# A fitted model's guesses for real and hypothetical materials (not first-principles results)

amorphous Si–La–Al–O (17.9 at.% Si, 12.8 at.% La, 5.8 at.% Al and 63.6 at.% O) | ML-DFT (r2SCAN) (remark: a learned potential made the glass) | estimated gap with tail states: 4.50 eV
amorphous Sb88La12 oxynitride with 5% N | ML-DFT (r2SCAN) (remark: a learned potential made the glass) | estimated gap with tail states: 2.34 eV